## Cmc2$_1$ molybdenum diphosphide (010) on a R-3m potassium lutetium sulfide (10-11) substrate
ML-r²SCAN+rVV10 with HSE06 band edges results
remark: this method failed a lab check
electron Schottky barrier: 1.44 eV